| formula | symmetry | case | method | remark | result |
|---|---|---|---|---|---|
| Ca2YVO6 | Cmc21 | (100) surface, from the bulk band edges | ML-r2SCAN | - | ionization energy 5.6 eV |
| tetragonal SrPdAg2Ga | I4mm, No. 107 | - | ML-r2SCAN | - | ħω_p 5.4 eV |
| monoclinic Ni5Pt | Cm, No. 8 | - | ML-r2SCAN | - | ΔHf 0.0 eV/atom |
| Nb2Co3Pt4 | P2221 | - | ML-r2SCAN | - | ħω_p 2.5 eV |
| orthorhombic Ag2BaSnSe4(001)/monoclinic Pb2O3(10-1) junction | - | - | ML-r²SCAN+rVV10 with HSE06 band edges | - | valence band lineup (Ag2BaSnSe4 measured from Pb2O3) 1.8 eV |
| VIr3 contact on O-terminated diamond(110) | - | - | ML-r2SCAN | - | interface energy per unit area 0.5 J/m2 |
| orthorhombic Sr2CuNiN2 | Pmmm, No. 47 | - | ML-r2SCAN | - | ħω_p 3.3 eV |
| (1 0 1)-oriented orthorhombic BaLaRu2O6 surface | Pmn21, No. 31 | - | ML-r2SCAN | - | specific surface energy 1.2 J/m2 |
| amorphous Ti20S12Se68 | - | - | ML-r²SCAN+rVV10 | a learned potential made the glass | formation energy E_f -0.6 eV/atom |
| SnNbO4 | Cm | interstitial Se | an ML model of the study of a defect (r²SCAN, against HSE06's band edges) | further charges may be stable | formation energy of the defect with the Fermi level at mid-gap, under growth conditions that favour it 2.4 eV |
| cubic MgAlTi6N8 | Fm-3m, No. 225 | - | ML-HSE06 | - | predicted band-gap energy 0.0 eV |
| (1 0 0)-oriented tetragonal SrN4O4 surface | I4/mcm, No. 140 | - | ML-RPBE | - | adsorption energy of OH calculated with the RPBE functional 1.6 eV |
| (0 0 1)-oriented orthorhombic ZrCuSi surface | Pnma, No. 62 | - | ML-r2SCAN | - | specific surface energy 2.1 J/m2 |
| (0001)-oriented hexagonal Sc3B4O surface | P63/mmc, No. 194 | - | ML-r2SCAN | - | specific surface energy 2.0 J/m2 |
| amorphous Si20Al55Se25 | - | - | ML-r2SCAN | a learned potential made the glass | static relative permittivity εr 12 |
| Ca2N contact on Cd2SeTe(001) | - | - | ML-r2SCAN | - | interface energy per unit area -2.1 J/m2 |
| tetragonal Pd2TaAl | P4/mmm, No. 123 | - | ML-r2SCAN | - | K0 200 GPa |
| orthorhombic HgCdSe2 | Pmn21, No. 31 | Se_i center | ML-HSE06 | further charges may be stable | transition level ε(0/+) measured from the VBM 0.3 eV |
| tetragonal GeYCrO6 | P42nm, No. 102 | - | ML-r2SCAN | without LO-TO splitting | highest phonon wavenumber at q = 0 (without LO–TO splitting) 780 cm-1 |
| trigonal Rb6Ni2W3I18Cl4 | P3, No. 143 | - | ML-HSE06 | - | predicted band-gap energy 1.3 eV |
| NaBaBr3 | P1 | - | ML-DD-r²SCANH with spin-orbit coupling | - | predicted band-gap energy 7.0 eV |
| cubic NbCrRuZn | F-43m, No. 216 | - | ML-r2SCAN | - | ħω_p 0.8 eV |
| amorphous Te87Ba13 oxide | - | - | ML-r²SCAN+rVV10 | a learned potential made the glass | modulus of elasticity in tension 39 GPa |
| crystalline GaTa–a-HfO2 interface, with 2 interfacial O atoms per nm² | - | - | ML-r2SCAN | a learned potential made the glass | unrelaxed W_sep 2.9 J/m2 |